formula	symmetry	system	theory	result
Ba4TiO6	Cc	-	ML-r²SCAN shifted to the HSE06 gap	refractive index at long wavelengths 1.92
Ba4Cu7Ag3Au2	P21/m	-	ML-DFT-r2SCAN	Debye temperature 184 K
WNi3N12	R-3	-	ML-DFT-r2SCAN	size of the spin polarisation at Fermi level 5.0 %
Nb5Co3	P4/mmm	-	ML-DFT-r2SCAN	resistivity times mean free path along best axis 10.3 ×10⁻¹⁶ Ω m²
Ag5Rh4Cu	P4/mmm	-	ML-DFT-r2SCAN	elastic constant (C12) 107 GPa
P15H13N3	P-1	-	ML-r²SCAN+rVV10 shifted to the HSE06 gap	direct absorption at 589 nm 0.0 per μm
AgAlP2Se6	C2/c	at 300 K	ML-r²SCAN+rVV10	frequency below which heat is carried (90%) 116 cm-1
ScIr6Si4	P-6m2	-	ML-DFT-r2SCAN	estimated band gap with spin-orbit coupling 0.00 eV
Cs3UCl7	Cm	-	ML-r²SCAN+U+rVV10 shifted to the HSE06 gap	birefringence at 589 nm 0.0109
AcRhO3	Pnma	at 300 K	ML-DFT-r2SCAN	lattice thermal conductivity (c) 5.1 W/(m K)
calcium oxide (100) on holmium oxide (110)	-	-	ML-r²SCAN+rVV10	interface dipole -0.33 eV
ordered K2Te0.5Se0.5	P4/mmm	at 300 K	ML-r²SCAN+rVV10	isochoric heat capacity 0.98 MJ/(m³ K)